Estimates, from a fitted model

Hi all, just a reminder that the ML-estimated electron affinity EA of Sr3Ag6Sn5Se16 is 3.79 eV. Hi all, just a reminder that the ML-estimated thermal conductivity of SrPt2Se4 is 0.54 W/(m K).